Predictions of a model fitted to DFT (not simulated directly).

crystal & symmetry & functional & electron effective mass [m_e] \\
\hline
orthorhombic PrH$_{3}$ (praseodymium trihydride) & Pnma, orthorhombic & ML-DFT (r2SCAN) & 0.64 \\
orthorhombic Pr$_{2}$ZrO$_{5}$ & Pnma, orthorhombic & ML-DFT (r2SCAN) & 0.98 \\
trigonal Hg$_{3}$HfSe$_{2}$F$_{6}$ & P$\bar{3}$m1, trigonal & ML-r2SCAN+U+rVV10 & 0.64 \\
Rb2AgVSe4 & Fddd & ML-r2SCAN+rVV10 & 4.0 \\
Sr3SiO5 & P1 & ML-DFT (r2SCAN) & 0.48 \\
orthorhombic LiAg$_{2}$AsO$_{4}$ & Pmn2$_{1}$, orthorhombic & ML-r2SCAN, without spin-orbit coupling, over all directions & 0.38 \\
Mn18H22N2O4 & P-1 & ML-r2SCAN+rVV10 & 1.49 \\
rhombohedral CsKTl$_{2}$Cl$_{8}$ & R$\bar{3}$, rhombohedral & ML-r2SCAN+rVV10 & 0.82 \\